V9IrIn2 (space group P4/mmm) by ML-DFT-r2SCAN (remark: probably metallic, and in good metals electrons carry most of the heat) => lower limit of lattice thermal conductivity 1.09 W m-1 K-1
Sn2Ni3MgSr3 (space group #189), v_Ni^{×}, Ni-rich growth conditions by ML-DFT-r2SCAN => E_f (unrelaxed) 0.458 eV
K2Au3Zn4In (space group P-4m2) by ML-DFT-r2SCAN => quasi-static Q_LSPR (−ε1/ε2) at 633 nm 0.85
Np2CsFrF12 (space group #173) by ML-r²SCAN+rVV10 shifted to the HSE06 gap => nc(589 nm) 1.56